formula, symmetry, method, result
V-W compound V₃W, "Cmc2₁, no. 36", ML-r2SCAN, wavelength (dip in reflectance) 418 nm
KRbB₂H₈O₈, "R3̄, no. 148", ML-r2SCAN, elastic constant (C12) 19 GPa
TcHBrCl₆, "P1, no. 1", ML-r²SCAN+rVV10, magnetic moment 0.000 μB/atom
lithium ruthenium oxide (LiRuO₃), "R3̄, no. 148", ML-r²SCAN + SOC, valence spin splitting coefficient α 0.0000 eV Å
N24H42Sn2I2Pd, P-1, ML-r²SCAN+rVV10, distance to the next conduction band 0.39 eV
cubic YPtSb(100) with an orthorhombic RuB₂(110) overlayer, -, ML-r²SCAN+rVV10, shortest distance across 2.21 Å
MgCdAsCl, I212121, ML-r2SCAN, r2SCAN gap without the coupling 1.61 eV
Ti-Zr-Zn compound TiZr₂Zn, "P4/mmm, no. 123", ML-r2SCAN, Poisson ratio 0.317